amorphous Si58Ga32Zr10 oxide by ML-r²SCAN+rVV10 (remark: a learned potential made the glass) => Young's modulus E 69 GPa
melt-quenched amorphous SbS9 by ML-r²SCAN+rVV10 (remark: a learned potential made the glass) => Young's modulus E 11.4 GPa
melt-quenched amorphous silicon phosphorus titanium oxide (Si0.46P0.39Ti0.15O2.195) by ML-r²SCAN+rVV10 (remark: a learned potential made the glass) => Young's modulus E 61 GPa
amorphous W63Al9B16In12 by ML-DFT-r2SCAN (remark: a learned potential made the glass; the modulus is about 15% above a fully relaxed glass's) => Young's modulus E 179 GPa
melt-quenched amorphous Fe-S (19 at.% S, balance Fe) by ML-r²SCAN+rVV10 (remark: a learned potential made the glass) => Young's modulus E 125 GPa
melt-quenched amorphous SiC1.041 (2.449 g/cm3) by ML-r²SCAN+rVV10 (remark: a learned potential made the glass) => Young's modulus E 219 GPa
melt-quenched amorphous phosphorus silicon potassium oxide (P0.52Si0.38K0.1O2.11) by ML-r²SCAN+rVV10 (remark: a learned potential made the glass) => Young's modulus E 44.8 GPa
amorphous Cu93Ba7 oxide by ML-r²SCAN+rVV10 (remark: a learned potential made the glass) => Young's modulus E 65 GPa
melt-quenched amorphous Ni-H (33 at.% H, balance Ni, 1.964 g/cm3) by ML-r²SCAN+rVV10 (remark: a learned potential made the glass) => Young's modulus E 115 GPa
melt-quenched amorphous AlSiHfON (23.5 at.% Al, 12.8 at.% Si, 5 at.% Hf, 34.7 at.% O and 24.1 at.% N) by ML-r²SCAN+rVV10 (remark: a learned potential made the glass) => Young's modulus E 173 GPa
melt-quenched amorphous lanthanum niobium tantalum oxide (La0.45Nb0.32Ta0.23O2.05) by ML-r²SCAN+rVV10 (remark: a learned potential made the glass) => Young's modulus E 79 GPa
amorphous Zr42Hf38Ti20 oxide by ML-r²SCAN+rVV10 (remark: a learned potential made the glass) => Young's modulus E 139 GPa
a-Co-B-Ta (13 at.% B and 11 at.% Ta, balance Co) by ML-DFT-r2SCAN (remark: a learned potential made the glass; the modulus is about 15% above a fully relaxed glass's) => Young's modulus E 174 GPa
melt-quenched amorphous SiZrON (22 at.% Si, 12.9 at.% Zr, 55.3 at.% O and 9.8 at.% N) by ML-r²SCAN+rVV10 (remark: a learned potential made the glass) => Young's modulus E 98 GPa
melt-quenched amorphous titanium boron aluminum oxide (Ti0.5B0.46Al0.04O1.75) by ML-r²SCAN+rVV10 (remark: a learned potential made the glass) => Young's modulus E 80 GPa
melt-quenched amorphous Co-Ge-P (25 at.% Ge and 23 at.% P, balance Co) by ML-DFT-r2SCAN (remark: a learned potential made the glass; the modulus is about 15% above a fully relaxed glass's) => Young's modulus E 139 GPa